SrSn0.75Ge0.25O3/NaSbO3 on PrScO3(001) was studied in an ML model of a dielectric-dependent hybrid + spin-orbit coupling (remark: this method failed a lab check), where its hole barrier from the first layer into the second equals 0.11 eV.
β-Al0.25In0.25Ga1.5O3/β-Al0.75Ga1.25O3 on β-AlGaO3(001) was studied in an ML model of a dielectric-dependent hybrid + spin-orbit coupling (remark: this method failed a lab check), where its hole barrier from the first layer into the second equals 0.13 eV.
Within an ML model of a dielectric-dependent hybrid + spin-orbit coupling, KTa0.25Nb0.75O3/K0.5Ag0.5Ta0.5Nb0.5O3 on SrTiO3(001) (remark: this method failed a lab check) is found to have a hole barrier from the first layer into the second of -0.44 eV.
KTa0.75Sb0.25O3/AgTaO3 on LaScO3(001) was studied in an ML model of a dielectric-dependent hybrid + spin-orbit coupling (remark: this method failed a lab check), where its hole barrier from the first layer into the second equals -0.74 eV.
Within an ML model of a dielectric-dependent hybrid + spin-orbit coupling, La0.5Y0.5Al0.5In0.5O3/SrZr0.75Ge0.25O3 on LiSbO3(001) (remark: this method failed a lab check) is found to have a hole barrier from the first layer into the second of 0.27 eV.
KTaO3/Sr0.5Pb0.5HfO3 on BaSn0.25Ti0.75O3(001) was studied in an ML model of a dielectric-dependent hybrid + spin-orbit coupling (remark: this method failed a lab check), where its hole barrier from the first layer into the second equals -0.93 eV.
Within an ML model of a dielectric-dependent hybrid + spin-orbit coupling, β-Al0.75In0.25GaO3/β-Al1.5In0.25Ga0.25O3 on β-Ga2O3(001) (remark: this method failed a lab check) is found to have a hole barrier from the first layer into the second of 0.27 eV.
β-Al0.5In0.5GaO3/β-AlIn0.5Ga0.5O3 on β-Al0.25Ga1.75O3(−201) was studied in an ML model of a dielectric-dependent hybrid + spin-orbit coupling (remark: this method failed a lab check), where its hole barrier from the first layer into the second equals 0.19 eV.
BiGaO3/LaAlO3 on NdGaO3(001) was studied in an ML model of a dielectric-dependent hybrid + spin-orbit coupling (remark: this method failed a lab check), where its hole barrier from the first layer into the second equals 0.98 eV.
PbZr0.25Ti0.75O3/Sr0.5Pb0.5HfO3 on Ba0.5Ca0.5HfO3(001) was studied in an ML model of a dielectric-dependent hybrid + spin-orbit coupling (remark: this method failed a lab check), where its hole barrier from the first layer into the second equals 0.11 eV.
Within an ML model of a dielectric-dependent hybrid + spin-orbit coupling, PbZr0.25Ti0.75O3/K0.5Na0.5SbO3 on KTa0.5Nb0.5O3(001) (remark: this method failed a lab check) is found to have a hole barrier from the first layer into the second of 1.46 eV.
NaNbO3/AgTaO3 on GdScO3(001) was studied in an ML model of a dielectric-dependent hybrid + spin-orbit coupling (remark: this method failed a lab check), where its hole barrier from the first layer into the second equals -0.50 eV.